Estimates, from a fitted model

Table. ML-estimated ΔH_f [eV/at.].
As0.21P0.79: -0.05
LiZn3: -0.20
ordered Cs1.5K0.5MoO4: -2.2
BaLaFe1.84Sn0.16O5.91: -2.6
Ti5O2: -1.7
selenium hexafluoride: -1.6
Er2S2O: -3.0
Mn2Yb: -0.10